Machine-learning estimates, not calculations

Ga on Si's site next to Sb on Si's site in β-Si3N4 (P63/m) was studied in estimated HSE, where its Eb (> 0 is attractive) for (Ga_Si–Sb_Si)²⁻ formed from Ga_Si⁻ + Sb_Si⁻ equals -0.42 eV.

Interstitial Cu next to interstitial N in monoclinic HfO2 (P21/c) was studied in ML-predicted HSE, where its Eb (> 0 is attractive) for (Cuᵢ–Nᵢ)³⁺ formed from Cuᵢ²⁺ + Nᵢ⁺ equals -0.03 eV.

The In-P pair (In_C–P_Si) in 4H-silicon carbide was studied in surrogate HSE, where its Eb (> 0 is attractive) for (In_C–P_Si)⁰ formed from In_C⁻ + P_Si⁺ equals 1.29 eV.

Within estimated HSE, the W-Co pair (W_In–Coᵢ) in cubic indium(III) oxide is found to have an Eb (> 0 is attractive) for Fermi level at the host's own trapped hole's level of -2.59 eV.

Within ML-estimated HSE, the Ba-Sr pair (Ba_Zr–Sr_Zr) in baddeleyite (zirconium dioxide) is found to have an Eb (> 0 is attractive) for (Ba_Zr–Sr_Zr)⁰ formed from Ba_Zr⁰ + Sr_Zr⁰ of 1.54 eV.

Be on La's site next to interstitial Cu in hexagonal La2O3 (P-3m1) was studied in surrogate HSE, where its Eb (> 0 is attractive) for (Be_La–Cuᵢ)²⁺ formed from Be_La⁰ + Cuᵢ²⁺ equals 1.22 eV.

Within ML-predicted HSE, the Li-W pair (Li_In–W_In) in zinc-blende indium phosphide (F4̄3m) is found to have an Eb (> 0 is attractive) for Fermi level in the middle of the gap of 1.45 eV.

Within ML-HSE, the As-O pair (As_O–O_N) in sinoite (disilicon dinitride oxide) is found to have an Eb (> 0 is attractive) for (As_O–O_N)⁰ formed from As_O⁻ + O_N⁺ of 1.4 eV.